Estimates for ideal, clean interfaces

Q: What does surrogate r2SCAN+rVV10 give for Cmcm HfTe5(021) on I4/m CsAgO(101) (remark: this method failed a lab check: work of separation)?
A: The W_sep is 0.39 J m⁻².